Estimated by a model fitted to DFT

When Ni(111) bonded to antifluorite-type Na2O(111) is calculated with ML-r2SCAN+rVV10 (remark: this method failed a lab check: a work of adhesion's change between two substrates), the reversible work per unit area to separate the interface into two free surfaces is 0.64 J m⁻².

When HfO2(100) (P4_2/nmc) covered by BiO2(100) (C2/c) is calculated with ML-r2SCAN+rVV10, the work per unit area to separate the interface into two free surfaces is 1.16 J m⁻².

We ran ML-r2SCAN+rVV10 on LaAsTe(101) (Pnma) covered by NaBr(100) (Fm-3m) and found that its work per unit area to separate the interface into two free surfaces is 0.37 J m⁻².

We ran ML-r2SCAN+rVV10 on Fd-3m HfMo2(110) on Ibam Ba2ZnBi2(010) (remark: this method failed a lab check: work of separation) and found that its work per unit area to separate the interface into two free surfaces is 1.51 J m⁻².